Predictions of a model fitted to DFT for known or invented materials:

According to ML-DFT (r2SCAN), Sc₄Ge₂Se₇S (P2₁, No. 4) (remark: without LO-TO splitting) has a highest zone-center phonon frequency of 308 cm⁻¹.

At the ML-r2SCAN+rVV10 level, Sr8Co8Cu7AgTe24 (P21/m) shows a shear modulus of 22 GPa.

According to ML-r2SCAN+rVV10 with HSE06 band edges, F-43m BeS(110) on Pbcn BiVO4(010) has a valence offset (film less substrate) of 1.7 eV.

According to ML-DFT (PBEsol), Ti₈Al₅AgGe₉O₄₂ (R3, No. 146) has an electronic permittivity of 4.8.